Values estimated by a neural network for materials that may not exist (not calculations).

Ba2ErSbO6 (P21/c) by ML-r²SCAN => stabilisation energy of the electron polaron 122 meV
Al10Ga5P9Se6O3 (P63/mmc) by ML-r²SCAN => stabilisation energy of the electron polaron 33 meV
W2Se3S (P-6m2, hexagonal) by ML-r2SCAN+rVV10 and r2SCAN => stabilisation energy of the electron polaron 0 meV
Mg2PbO4 (Fd-3m, cubic) by ML-r²SCAN => stabilisation energy of the electron polaron 68 meV
Sr2BeGe3Pt2O13 (P-42_1m, tetragonal) by ML-r²SCAN => stabilisation energy of the electron polaron 167 meV
Cs2Y2NiC4N2 (I-4, tetragonal) by ML-r²SCAN => stabilisation energy of the electron polaron 72 meV
Mg2Hg2TeSe3 (C2, monoclinic) by ML-r2SCAN+rVV10 and r2SCAN => stabilisation energy of the electron polaron 12 meV
SrLa2WO7 (P2_1/c, monoclinic) by ML-r²SCAN => stabilisation energy of the electron polaron 329 meV